orthorhombic HfVO4 (space group No. 53); ML-r²SCAN+U; hydrostatic pressure coefficient of the energy gap: -6 meV/GPa
rhombohedral KLaS2 (potassium lanthanum sulfide) (space group No. 166); ML-r²SCAN+rVV10; hydrostatic pressure coefficient of the energy gap: -45 meV/GPa
monoclinic Li2MnPO3F4 (space group No. 14); ML-r²SCAN+U; hydrostatic pressure coefficient of the energy gap: -2 meV/GPa
BaMg2As2 (space group I4/mmm); ML-r²SCAN+rVV10; hydrostatic pressure coefficient of the energy gap: -44 meV/GPa
monoclinic SrMgIn2O5 (space group No. 4); ML-DFT-r2SCAN; hydrostatic pressure coefficient of the energy gap: 30 meV/GPa
trigonal Bi4As2S3 (space group No. 164); ML-r²SCAN+rVV10; hydrostatic pressure coefficient of the energy gap: -98 meV/GPa
trigonal Sr3Te2S (space group No. 164); ML-r²SCAN+rVV10; hydrostatic pressure coefficient of the energy gap: -63 meV/GPa
tetragonal Cs2ZrSe3 (space group No. 138); ML-r²SCAN+rVV10; hydrostatic pressure coefficient of the energy gap: -58 meV/GPa